Crystal & Symmetry & Method & Effective longitudinal optical phonon frequency [meV] \\
\hline
CuPaS3 & Cmcm & ML-r2SCAN+rVV10 and r2SCAN & 29.5 \\
K2Fe2TePS8 & I4_1/a & ML-r2SCAN+rVV10 and r2SCAN & 22.0 \\
Y2TeSe2 & P-3m1 & ML-r2SCAN+rVV10 and r2SCAN & 25.4 \\
AgLiO2 & C2/m & ML-r2SCAN meta-GGA & 58.2 \\
CdAl2I8 & C2/c & ML-r2SCAN+rVV10 and r2SCAN & 17.7 \\
Mg2Sc3O8 & Pccm & ML-r2SCAN+U & 71.4 \\
Sr(AsF6)F & P-1 & ML-r2SCAN meta-GGA & 36.8 \\
La2ZrS5 & Pnma & ML-r2SCAN meta-GGA & 35.4 \\
Sr(OCN)I & Pnma & ML-r2SCAN meta-GGA & 25.2 \\
B4Nb2O11 & P-1 & ML-r2SCAN meta-GGA & 95.4 \\
lanthanum(III) molybdate (La2Mo3O12) & Pbcn & ML-r2SCAN meta-GGA & 49.4 \\
Al5O3(PO4)3 & C2 & ML-r2SCAN meta-GGA & 83.3 \\